Estimated by a model fitted to DFT

* monoclinic HfO2, Si on O's site next to Ta on Hf's site: surrogate HSE06 (remark: shallow levels aren't counted) (+1/0) level measured from the valence band maximum 3 eV